## Ta3Sb in contact with GaN(0001)
ML-r2SCAN with HSE06 band edges results
remark: this method failed a lab check
Schottky barrier Φn: 0.52 eV

## monoclinic Ca2HgTe3 (Cc)
ML-HSEsol results
ε_inf: 5.54

## HfRu/a-SiO2
ML-r²SCAN results
remark: a learned potential made the glass; this method failed a lab check
EWF: 3.81 eV

## NbB2(10-11) [P6/mmm] on top of AgInSe2(101) [I-42d]
ML-r2SCAN+rVV10 with HSE06 band edges results
remark: this method failed a lab check
Schottky barrier Φn: -0.15 eV

## ScNb/a-Al2O3
ML-r²SCAN results
remark: a learned potential made the glass
unrelaxed interfacial separation energy per unit area: 4.03 J/m^2

## tetragonal CaLaPd2Cu2 (I-4)
ML-r²SCAN results
shear modulus μ: 19.6 GPa

## bilayer GaGeSe
ML-r2SCAN+rVV10 results
remark: this method failed a lab check
work of adhesion: 0.251 J/m^2

## monoclinic BS2I3 (C2/c)
ML-r2SCAN+rVV10 results
electron effective mass: 1.81 m_0

## monoclinic Na12(CN2)5 (C2/m)
ML-r²SCAN results
shear modulus μ: 19.5 GPa

## amorphous Co80Ga9Hf7O4
ML-r²SCAN results
remark: a learned potential made the glass
volumetric mass density: 9.41 g/cm3

## a-Sn0.42Mg0.35Zn0.23O1.42
ML-r2SCAN+rVV10 results
remark: a learned potential made the glass
E_form: -2.06 eV atom⁻¹

## CoPd5Si (P4/mmm), (117) surface
an ML model of the study of adsorption in HSE06 (starting from r2SCAN's structures) results
energy of adsorption of NH3 from the Heyd–Scuseria–Ernzerhof (HSE06) functional: -0.89 eV

## monoclinic ordered Al0.75Ga0.25Tl3Te0.75Se2.25 (C2/m)
ML-r2SCAN+rVV10 results
effective hole mass: 0.65 m_0

## Ge26H30N8Rh6Se2 (I-4m2)
ML-r2SCAN+rVV10 results
electron effective mass: 0.79 m_0

## rhombohedral Li2BaMn2F8 (R-3m)
ML-HSE06 results
estimated bandgap: 5.42 eV

## monoclinic Sr2Ca(BO3)2 (C2/m), (20-1) surface plane, from the bulk band edges
ML-HSE06 results
IP: 6.81 eV

## Cu6Sn5(100) [C2/c]/MgAu(110) [Pm-3m] stack
ML-r2SCAN+rVV10 results
remark: this method failed a lab check
interfacial work of separation: 1.76 J/m^2

## Fe2Se3 (P-3m1), (10-12) surface
ML-r²SCAN results
workfunction: 5.41 eV

## NbN(10-10) [P-6m2] on top of InN(11-20) [P63mc]
ML-r2SCAN+rVV10 with HSE06 band edges results
remark: this method failed a lab check
Schottky barrier Φn: -0.86 eV

## rhombohedral ordered CdTe0.25S0.75 (R3m), tellurium-on-cadmium antisite, at the defect's most favorable μ limit
ML-r2SCAN+rVV10 with HSE06 band edges results
remark: further charges may be stable
formation energy with the Fermi level at midgap: 1.94 eV

## orthorhombic PdPt31S32 (Immm), (001) surface plane
ML-r²SCAN results
E_surf: 1.09 J/m^2

## TaSi2(0001) [P6422]/InP(111)B [F-43m] stack
ML-r2SCAN+rVV10 results
remark: this method failed a lab check
interfacial work of separation: 2.29 J/m^2

## triclinic Zn3Ag2Ru3ClF18 (P-1)
ML-HSE06 results
estimated bandgap: 1.59 eV

## BaPb2 (P-3m1)
ML-r²SCAN results
estimated bandgap: 0.00 eV

## monoclinic GaFe3O6 (P21/c)
ML-HSE06 results
estimated bandgap: 3.18 eV

## cubic (H3Th)2KAlCl6 (Pa-3), evaluated at temperature T = 300 K
ML-r²SCAN results
κL (isotopically pure): 1.37 W m-1 K-1

## SrCu2S2 (Fddd), (001) surface
ML-r2SCAN+rVV10 results
IP: 3.83 eV

## monoclinic Zr2BiBO7 (C2/m)
ML-PBE0 results
ε_inf: 4.49

## SiGe (Ge fraction 0.625)/SiGe (Ge fraction 0.65625) heterostructure on Ge(001)
ML-HSE06 with spin–orbit coupling results
remark: this method failed a lab check
CBM of Si0.34375Ge0.65625 relative to Si0.375Ge0.625: 0.03 eV

## amorphous lanthanum hafnium strontium silicon oxynitride (Hf/(La+Hf+Sr+Si) = 0.21, Sr/(La+Hf+Sr+Si) = 0.15, Si/(La+Hf+Sr+Si) = 0.07, N/(N+O) = 0.11)
ML-r2SCAN with HSE06's shift results
remark: a learned potential made the glass; this method failed a lab check
estimated optical band gap (Tauc): 3.85 eV

## LuNiSb(110) [F-43m] covered by CuInS2(110) [I-42d]
ML-r2SCAN+rVV10 with HSE06 band edges results
VBM of CuInS2 relative to LuNiSb: -0.93 eV

## orthorhombic Ba2SrAg (P212121)
ML-r²SCAN results
shear modulus μ: 6.5 GPa